Machine-learning estimates, not calculations

[ML-r2SCAN+rVV10] cubic Cs₂PbCl₆ (110) with a cubic SrO (100) overlayer: work of separation per unit area = 0.56 J/m²
[ML-r2SCAN+rVV10] tetragonal TiAlN₂ (110) [rock salt (100)] with a cubic SrMg (111) overlayer: work of separation per unit area = 0.99 J/m²
[ML-r2SCAN+rVV10] hexagonal WN (101̄2) with a cubic Nb (111) overlayer: work of separation per unit area = 5.13 J/m²
[ML-r2SCAN+rVV10] I4/mmm ZrH2(101) on P63/mmc MgMoN2(0001) (remark: this method failed a lab check: work of separation): work of separation per unit area = 1.65 J/m²
[ML-r2SCAN+rVV10] tetragonal Ta₂Si (112) with a hexagonal Ti₂AlN (0001) overlayer: work of separation per unit area = 4.76 J/m²
[ML-r2SCAN+rVV10] orthorhombic Nb₂C (100) with a cubic NdZn (100) overlayer: work of separation per unit area = 3.25 J/m²
[ML-r2SCAN+rVV10] cubic NbN (100) with a TiSi₂ (010) (Cmcm) overlayer: work of separation per unit area = 2.6 J/m²
[ML-r2SCAN+rVV10] P6/mmm ThNi2(10-10) on I4/m Zr5Te4(100): work of separation per unit area = 2.47 J/m²